Estimated by a model fitted to DFT

Q: What does surrogate r2SCAN+rVV10 give for the TaSe3 (001)/LuPd (110) interface?
A: The ideal work of separation (W_sep) is 2.05 J m-2.